Machine-learning estimates, not calculations

- Fe2B(211) on YbIn(100): surrogate r²SCAN+rVV10 work of interfacial separation 2.5 J m-2
- TaN(10-10) [P-6m2] on ErAuSn(110): surrogate r²SCAN+rVV10 (remark: this method failed a lab check: work of separation) work of interfacial separation 1.85 J m-2
- Ce(111) on a zinc blende-type SiC(110) substrate: surrogate r²SCAN+rVV10 (remark: this method failed its lab check) work of separation (WoS) 3.27 J m-2
- LaRh2(111) on BaO2(001): surrogate r²SCAN+rVV10 (remark: this method failed a lab check: work of separation) work of interfacial separation 2.8 J m-2
- PaIr3(100) on TbAs(100): surrogate r²SCAN+rVV10 work of interfacial separation 3.56 J m-2
- Nb3B2(110) on Na2PtO2(010): surrogate r²SCAN+rVV10 (remark: this method failed a lab check: work of separation) work of interfacial separation 2.11 J m-2
- P63/mmc Cd(0001) on Fm-3m NbN(100): surrogate r²SCAN+rVV10 work of interfacial separation 1.06 J m-2
- Mo(110) on CsBr(110): surrogate r²SCAN+rVV10 (remark: this method failed a lab check: work of separation) work of interfacial separation 0.53 J m-2
- Fm-3m Pd(111) on Pnma TiSi(110): surrogate r²SCAN+rVV10 work of interfacial separation 4.09 J m-2
- I41/a ZrGeO4(001) on P63mc CdS(11-20): surrogate r²SCAN+rVV10 work of interfacial separation 0.81 J m-2
- I41/amd Sn(100) on Pn-3m Ag2O(110): surrogate r²SCAN+rVV10 (remark: this method failed a lab check: work of separation) work of interfacial separation 1.82 J m-2
- HoRh(110) on Ni3C(10-14): surrogate r²SCAN+rVV10 work of interfacial separation 3.84 J m-2
- ThNi2(10-11) on MgTiO3(01-12): surrogate r²SCAN+rVV10 (remark: this method failed a lab check: work of separation) work of interfacial separation 1.87 J m-2
- ScAl3(111) on LaPt2(111): surrogate r²SCAN+rVV10 work of interfacial separation 3.04 J m-2
- TiN(100) on CuMnAs(100): surrogate r²SCAN+rVV10 work of interfacial separation 1.69 J m-2
- Pnma TiSi(210) on Fd-3m C(100): surrogate r²SCAN+rVV10 (remark: this method failed a lab check: work of separation) work of interfacial separation 2.98 J m-2
- Pb2ZrTiO6(100) [perovskite (110)] on Cu3TaSe4(110): surrogate r²SCAN+rVV10 work of interfacial separation 1.11 J m-2
- LiNbO2(0001) on GaPO4(0001): surrogate r²SCAN+rVV10 work of interfacial separation 1.86 J m-2
- Pnma TlAgTe(001) on P63/mmc BN(0001): surrogate r²SCAN+rVV10 work of interfacial separation 0.25 J m-2
- Ibam V6Si5(110) on P63/mmc Zn(10-10): surrogate r²SCAN+rVV10 work of interfacial separation 2.75 J m-2
- Mg(10-11) on BP(110): surrogate r²SCAN+rVV10 (remark: this method failed a lab check: work of separation) work of interfacial separation 1.99 J m-2
- TiAl(101) on Bi2O2S(110): surrogate r²SCAN+rVV10 (remark: this method failed a lab check: work of separation) work of interfacial separation 2.25 J m-2
- Ti3AlC(110) on trigonal GeO2(10-11): surrogate r²SCAN+rVV10 (remark: this method failed a lab check: work of separation) work of interfacial separation 3.93 J m-2
- CuAu3(100) on LiTl(100): surrogate r²SCAN+rVV10 work of interfacial separation 2.07 J m-2